Rough figures, taken from calculations and perturbed at random

2H-tungsten disulfide, Nb–N complex (Nb(W)–N(S)); approximate HSE06; binding energy of the complex (energy released on pairing) for neutral pair from neutral constituents 0.34 eV
β-silicon carbide, H–C complex (H(i)–C(Si)); approximate HSE06; binding energy of the complex (energy released on pairing) for C(Si)^{0} + H(i)^{+} + e⁻ ⇌ (C(Si)-H(i))^{0} 2.14 eV
monoclinic HfO2 [P21/c], Ca on Hf's site next to Sc on Hf's site; approximate HSE06 (remark: the host may rearrange around Ca_Hf–Sc_Hf(0); the host may rearrange around Ca_Hf(0)); binding energy of the complex (energy released on pairing) for Ca(Hf)^{0} + Sc(Hf)^{0} ⇌ (Ca(Hf)-Sc(Hf))^{0} 1.09 eV
low quartz (silica), F–N complex (F(i)–N(O)); approximate HSE06 (remark: N_O–F_i can rearrange into a lower defect; F_i can rearrange into a lower defect); binding energy of the complex (energy released on pairing) for N(O)^{0} + F(i)^{0} ⇌ (N(O)-F(i))^{0} 2.95 eV